These calculated values have been blurred a little, so none is exact

An extra, interstitial hydrogen atom beside titanium at a molybdenum site in 2H-MoS2 (P63/mmc) was studied in approximate HSE06, where its binding energy (positive if they attract) (Ti_Mo(-2) + H_i(+1) → Ti_Mo–H_i(-1)) equals 1.3 eV.